At the ML-r²SCAN level, La3Rh2Al intermetallic in P4/mmm, tetragonal shows a 44 component of the elastic stiffness tensor in Voigt notation of 17 GPa.

At the ML-r²SCAN level, Mg2Te3CrS8 in R-3m, rhombohedral shows a 44 component of the elastic stiffness tensor in Voigt notation of 15 GPa.